Estimated by a model fitted to DFT

compound & space group & case & method & result \\
\hline
4H-SiC & P63mc & As on Si's site next to vanadium (V, which isn't a vacancy) on C's site & estimated HSE06 & pair binding energy (positive if bound) for ($\mathrm{As_{Si}}$-$\mathrm{vanadium_{C}}$) (q = 0) formed from $\mathrm{As_{Si}}$ (q = +1) + $\mathrm{vanadium_{C}}$ (q = -1) 1.38 eV \\
monoclinic HfO2 & - & complex of a Be_Hf substitution and a P_Hf substitution & ML-HSE06 & fixed-charge binding energy for Be_Hf(+1) + P_Hf(+1) → Be_Hf–P_Hf(+2) 0.93 eV \\